Approximate values: calculated results with some random noise added.

For N on S's site next to a vacancy of Mo in 2H-MoS2 (P63/mmc) (remark: N_S–v_Mo(-1) can rearrange into a lower defect; N_S–v_Mo can rearrange into a lower defect), the approximate r2SCAN acceptor ionization energy (0/1−) is -0.07 eV.
Within approximate HSE06, the E_bind for p-type limit, EF = Ev (isolated defects minus complex) for Cd on Ga's site next to Si on Ga's site in zinc-blende GaP (F-43m) comes to 0.37 eV.
Our approximate r2SCAN estimate of the energy barrier for migration within the (0 0 1) plane for migration of the tantalum interstitial in rhombohedral YOF (charge state +2, unpaired electrons: 1) (remark: In r2SCAN the search met a form with two or more host atoms on other elements' sites, 2.2 eV under the path's top) is 3.66 eV.
In approximate HSE06, the ΔE_seg (GaSb bulk → interface) associated with the InAs/GaSb(001) heterostructure with an interfacial Ga atom replaced by Cd (1.33×10¹⁴ per cm²) is about 0.03 eV.
At the approximate PBE0 level, the transition level ε(2+/1+) measured from the VBM for Sn on In's site next to interstitial O in InGaZnO4 (P2/m, an ordered alloy) is about 0.5 eV.
According to approximate HSE06, the transition level ε(3+/2+) measured from the VBM for B on Mg's site next to a vacancy of O in MgO (Fm-3m) (remark: B_Mg–v_O can rearrange into a lower defect) equals about 2.66 eV.
The electron Schottky barrier that approximate r2SCAN+rVV10 with HSE06 band edges assigns to the TbZn(110)/SrY₂O₄(001) contact (remark: this method failed a lab check: a barrier's change between two metals on one substrate; 4f levels left out) is 0.26 eV.
For the Si_Hf–Zr_Hf pair in polar orthorhombic HfO₂ (Pca2₁), the approximate r2SCAN acceptor ionization energy (0/1−) is 4.56 eV.
The approximate r2SCAN+rVV10 with HSE06 band edges value of the VBO (bottom layer relative to the top layer) for monolayer Mo₀.₂₅W₀.₇₅Te₂ stacked on monolayer HfSSe (remark: unreliable, as it has next to no gap; this method failed a lab check: barrier for holes) is -0.94 eV.
The approximate r2SCAN prediction for the E_seg (from bulk Si) of Mg substituting for Ge or Si at the Si₀.₇₅Ge₀.₂₅/Si(110) heterointerface (1.19×10¹⁴ per cm²) (remark: another sort of site lies lower; the alloy is an ordered stand-in) is about -0.14 eV.
For the Ge_Y–v_Y pair in cubic Y₂O₃ (remark: the host may rearrange around Ge_Y–v_Y(0)), the E_bind for neutral defects (isolated defects minus complex) at the approximate HSE06 level of theory is about 3.61 eV.
Approximate HSE06 predicts the E_bind for neutral defects (isolated defects minus complex) for the B_N–O_N pair in hexagonal BN to be 3.2 eV.
We consider the TiS₃(001)/orthorhombic BaTiO₃(010) heterojunction, for which the approximate r2SCAN+rVV10 with HSE06 band edges VBO (film relative to the substrate) is about 1.11 eV.
